formula	space group	case	functional	remark	(+/0) level relative to the valence band maximum [eV]
GaNaSe2	Pna21	interstitial selenium	ML-DD-RSH-CAM	further charges may be stable	0.9
NbO5V	P21/c	interstitial oxygen	ML-r2SCAN with HSE06 band edges	further charges may be stable	1.8
CeHf3O8	P1	hafnium monovacancy	ML-r2SCAN with HSE06 band edges	further charges may be stable	1.3
B2S6Sr3	C2/c	substitutional bromine impurity at the sulfur site	ML-r2SCAN with HSE06 band edges	further charges may be stable	2.5
Cu3NbTe4	P-43m	interstitial hydrogen atom	ML-DFT-HSE06	further charges may be stable	0.6
NaLi3SiO4	I41/a	Ni on Na's site	ML-r2SCAN with HSE06 band edges	further charges may be stable	3.5
Li3NbS4	P-43m	lithium-on-niobium antisite	ML-DFT-HSE06	further charges may be stable	1.1
YAlO3	Ibca	interstitial Y	ML-r2SCAN with HSE06 band edges	further charges may be stable	5.3
Ca2Al2SiO7	P21	O vacancy	ML-r2SCAN with HSE06 band edges	further charges may be stable	3.5
SrMoO4	P21/c	interstitial H	ML-DD-RSH-CAM	further charges may be stable	5.4
CaMg3O4	P-43m	substitutional gadolinium impurity at the magnesium site	ML-DD-RSH-CAM	further charges may be stable; 4f levels left out	6.8
scandium vanadate	I41/amd	substitutional fluorine impurity at the oxygen site	ML-r2SCAN with HSE06 band edges	further charges may be stable	3.2
CaGe2P2	P42mc	phosphorus monovacancy	ML-DD-RSH-CAM	further charges may be stable	0.5
H8N6P2S10Zn	Cmce	substitutional oxygen impurity at the nitrogen site	ML-r2SCAN+rVV10 with HSE06 band edges	further charges may be stable	2.1
O7P2Re	P-1	substitutional chlorine impurity at the oxygen site	ML-r2SCAN with HSE06 band edges	further charges may be stable	2.0
AlGaMnSeTe3	Pmn21	manganese-on-aluminum antisite	ML-r2SCAN with HSE06 band edges	further charges may be stable	0.1
germanium dioxide	Pbca	substitutional antimony impurity at the germanium site	ML-DFT-HSE06	further charges may be stable	4.0
InSi3N5	P63mc	interstitial In	ML-r2SCAN with HSE06 band edges	further charges may be stable	3.0
C15H11N3O3	Cc	O vacancy	ML-r2SCAN with HSE06 band edges	further charges may be stable	0.3
AgYS2	R-3m	Y on S's site	ML-DFT-HSE06	further charges may be stable	1.9
Cu2GeSTe3Zn	Cm	substitutional yttrium impurity at the zinc site	ML-r2SCAN+rVV10 with HSE06 band edges	further charges may be stable	0.5
ordered Ba0.25Ca0.75S	Cmmm	substitutional chlorine impurity at the sulfur site	ML-DFT-HSE06	further charges may be stable	3.2
Ag3Cu3P2S8	P1	Ho on Ag's site	ML-r2SCAN with HSE06 band edges	further charges may be stable; 4f levels left out	1.3
CdK2Se4Ti	I-42m	substitutional bromine impurity at the selenium site	ML-r2SCAN with HSE06 band edges	further charges may be stable	1.9
CdF6Tc	R-3	fluorine monovacancy	ML-DD-RSH-CAM	further charges may be stable	4.7
Zn3BeO4	Pmn21	Al on Zn's site	ML-r2SCAN with HSE06 band edges	further charges may be stable	3.5
SrCa4O5	C2/m	F on O's site	ML-DFT-HSE06	further charges may be stable	5.2
CoS4Sc2	Pnma	interstitial cobalt	ML-r2SCAN with HSE06 band edges	further charges may be stable	1.9
thortveitite-type cobalt pyrophosphate	-	interstitial oxygen	ML-DFT-HSE06	further charges may be stable	0.9
AsCuO4	C2/m	substitutional carbon impurity at the oxygen site	ML-DFT-HSE06	further charges may be stable	1.5
Li2ZnSnSe4	I-42m	V on Li's site	ML-DFT-HSE06	further charges may be stable	2.0
As2Mg	I4122	substitutional sulfur impurity at the arsenic site	ML-DFT-HSE06	further charges may be stable	1.3